Surrogate-model predictions

Q: What does ML-predicted r2SCAN+rVV10 give for a Ni3Sn4(100)/Tl(0001) stack?
A: The work of separation is 1.8 J/m2.

Task: estimate the ML-predicted r2SCAN+rVV10 result for a CoGe(001)/MnPt(001) stack.
Answer: work of separation 4.2 J/m2

Q: What does ML-predicted r2SCAN+rVV10 give for a TaSi2(0001)/ZnSe(111)A stack (remark: this method failed a lab check: work of separation)?
A: The work of separation is 1.18 J/m2.

Q: What does ML-predicted r2SCAN+rVV10 give for a Hf3Ge2(100)/Mo2GaC(0001) stack?
A: The work of separation is 4.28 J/m2.

Q: What does ML-predicted r2SCAN+rVV10 give for a TaNi2(110)/LiTl(110) stack?
A: The work of separation is 2.21 J/m2.

Q: What does ML-predicted r2SCAN+rVV10 give for a Pd(001) coating on 4H-type SiC(10−10) (remark: this method failed its lab check)?
A: The work of separation is 3.53 J/m2.

Task: estimate the ML-predicted r2SCAN+rVV10 result for a Nb4N5(100)/CoSn(10-10) stack.
Answer: work of separation 2.04 J/m2

Q: What does ML-predicted r2SCAN+rVV10 give for a TiN(100)/K2PtCl6(100) stack (remark: this method failed a lab check: work of separation)?
A: The work of separation is 0.71 J/m2.

Task: estimate the ML-predicted r2SCAN+rVV10 result for a cubic TaN(100)/Pa(101) stack.
Answer: work of separation 3.63 J/m2

Q: What does ML-predicted r2SCAN+rVV10 give for an YSi(010)/Sr(0001) stack?
A: The work of separation is 1.19 J/m2.

Q: What does ML-predicted r2SCAN+rVV10 give for a Mo3B2(110)/CoSi2(110) stack?
A: The work of separation is 4.98 J/m2.

Q: What does ML-predicted r2SCAN+rVV10 give for a TbHg(110)/PrHg(100) stack?
A: The work of separation is 2.4 J/m2.

Task: estimate the ML-predicted r2SCAN+rVV10 result for a Ru(0001)/Mo5Ge3(110) stack.
Answer: work of separation 4.56 J/m2

Q: What does ML-predicted r2SCAN+rVV10 give for a ScAlN2(100) [wurtzite (11-20)]/PbSb2O6(10-11) stack?
A: The work of separation is 1.76 J/m2.

Task: estimate the ML-predicted r2SCAN+rVV10 result for a Nb5Te4(110)/Pt3Si(11-1) stack.
Answer: work of separation 1.66 J/m2

Q: What does ML-predicted r2SCAN+rVV10 give for an Au(111)/TiGe2(001) stack?
A: The work of separation is 2.26 J/m2.

Q: What does ML-predicted r2SCAN+rVV10 give for a Nb6C5(021)/PrHg(111) stack?
A: The work of separation is 2.75 J/m2.

Q: What does ML-predicted r2SCAN+rVV10 give for a PrPt2(111)/RuB2(001) stack?
A: The work of separation is 4.01 J/m2.

Task: estimate the ML-predicted r2SCAN+rVV10 result for a MnPt(001)/RuO2(110) stack.
Answer: work of separation 3.71 J/m2

Q: What does ML-predicted r2SCAN+rVV10 give for a CuInS2(103)/CaCl2(100) stack?
A: The work of separation is 0.73 J/m2.

Q: What does ML-predicted r2SCAN+rVV10 give for a CsF(100)/CaS(100) stack?
A: The work of separation is 0.69 J/m2.

Q: What does ML-predicted r2SCAN+rVV10 give for P63/mmc Ti2AlC(0001) on P-1 CaGe2O5(010) (remark: this method failed a lab check: work of separation)?
A: The work of separation is 2.82 J/m2.

Task: estimate the ML-predicted r2SCAN+rVV10 result for R-3m CuCrO2(1-102) on I-42d CuBSe2(110).
Answer: work of separation 0.61 J/m2

Task: estimate the ML-predicted r2SCAN+rVV10 result for a PdHg(111)/TaIr3(100) stack.
Answer: work of separation 3.83 J/m2

Task: estimate the ML-predicted r2SCAN+rVV10 result for a BaAg5(0001)/TaGe2(0001) stack.
Answer: work of separation 2.01 J/m2

Q: What does ML-predicted r2SCAN+rVV10 give for a Cu(111)/NdPdBi(110) stack (remark: this method failed a lab check: work of separation)?
A: The work of separation is 2.08 J/m2.

Task: estimate the ML-predicted r2SCAN+rVV10 result for a FePt(001)/V2GaC(10-10) stack.
Answer: work of separation 3.11 J/m2

Q: What does ML-predicted r2SCAN+rVV10 give for a Ta2C(01-11)/TiAl(001) stack?
A: The work of separation is 4.34 J/m2.

Q: What does ML-predicted r2SCAN+rVV10 give for a ScSi(010)/Sc2Si2O7(110) stack (remark: this method failed a lab check: work of separation)?
A: The work of separation is 1.16 J/m2.

Q: What does ML-predicted r2SCAN+rVV10 give for an Ac(110)/CoB(210) stack?
A: The work of separation is 2.87 J/m2.

Task: estimate the ML-predicted r2SCAN+rVV10 result for a Cu(100)/Cu3NbS4(100) stack (remark: this method failed a lab check: work of separation).
Answer: work of separation 1.1 J/m2

Q: What does ML-predicted r2SCAN+rVV10 give for a TbHg(110)/TiAl3(001) stack?
A: The work of separation is 2.63 J/m2.